IrNi deposited on HfO2, interfacial oxygen 7 nm⁻²
functional: ML-r2SCAN
remark: a learned potential made the glass
unrelaxed work of separation: 2.21 J/m²

crystalline Ta3HfC4 deposited on ZrO2
functional: ML-r2SCAN
remark: a learned potential made the glass
unrelaxed work of separation: 2.16 J/m²

crystalline Nb3VN4 deposited on HfO2
functional: ML-r2SCAN
remark: a learned potential made the glass
unrelaxed work of separation: 2.02 J/m²

crystalline WAlN2 deposited on ZrO2, interfacial oxygen 7 nm⁻²
functional: ML-r2SCAN
remark: a learned potential made the glass
unrelaxed work of separation: 4.83 J/m²

Sc3Pt deposited on Al2O3
functional: ML-r2SCAN
remark: a learned potential made the glass
unrelaxed work of separation: 3.73 J/m²

Ir3V on amorphous ZrO2
functional: ML-r2SCAN
remark: a learned potential made the glass
unrelaxed work of separation: 2.50 J/m²

W3Os on amorphous SiO2
functional: ML-r2SCAN
remark: a learned potential made the glass
unrelaxed work of separation: 1.72 J/m²

W3Ir deposited on ZrO2
functional: ML-r2SCAN
remark: a learned potential made the glass
unrelaxed work of separation: 3.24 J/m²

Sr3Au deposited on HfSiO4
functional: ML-r2SCAN
remark: a learned potential made the glass
unrelaxed work of separation: 2.29 J/m²

CoNb deposited on HfO2
functional: ML-r2SCAN
remark: a learned potential made the glass
unrelaxed work of separation: 2.90 J/m²

crystalline LaNb deposited on ZrO2
functional: ML-r2SCAN
remark: a learned potential made the glass
unrelaxed work of separation: 3.79 J/m²

Mo3Ni deposited on HfO2, interfacial oxygen 4.5 nm⁻²
functional: ML-r2SCAN
remark: a learned potential made the glass
unrelaxed work of separation: 2.95 J/m²

Pt3Ta deposited on HfSiO4
functional: ML-r2SCAN
remark: a learned potential made the glass
unrelaxed work of separation: 1.09 J/m²

largely disordered Cd3Al deposited on HfO2, interfacial oxygen 4.5 nm⁻²
functional: ML-r2SCAN
remark: a learned potential made the glass
unrelaxed work of separation: 3.47 J/m²

VSi deposited on HfO2
functional: ML-r2SCAN
remark: a learned potential made the glass
unrelaxed work of separation: 1.66 J/m²

largely disordered CrSc deposited on ZrO2
functional: ML-r2SCAN
remark: a learned potential made the glass
unrelaxed work of separation: 4.93 J/m²

Cr3Ba on amorphous ZrO2
functional: ML-r2SCAN
remark: a learned potential made the glass
unrelaxed work of separation: 2.54 J/m²

largely disordered Al3Lu deposited on ZrO2
functional: ML-r2SCAN
remark: a learned potential made the glass
unrelaxed work of separation: 2.86 J/m²

crystalline Ag3Os deposited on HfO2
functional: ML-r2SCAN
remark: a learned potential made the glass
unrelaxed work of separation: 0.96 J/m²

largely disordered Ca deposited on Al2O3, interfacial oxygen 7 nm⁻²
functional: ML-r2SCAN
remark: a learned potential made the glass
unrelaxed work of separation: 2.54 J/m²

BiY deposited on Al2O3, interfacial oxygen 4.5 nm⁻²
functional: ML-r2SCAN
remark: a learned potential made the glass
unrelaxed work of separation: 2.86 J/m²

largely disordered AlTi deposited on HfO2, interfacial oxygen 4.5 nm⁻²
functional: ML-r2SCAN
remark: a learned potential made the glass
unrelaxed work of separation: 3.19 J/m²

Cu3Al deposited on HfO2, interfacial oxygen 4.5 nm⁻²
functional: ML-r2SCAN
remark: a learned potential made the glass
unrelaxed work of separation: 3.70 J/m²

HfTl deposited on SiO2
functional: ML-r2SCAN
remark: a learned potential made the glass
unrelaxed work of separation: 0.32 J/m²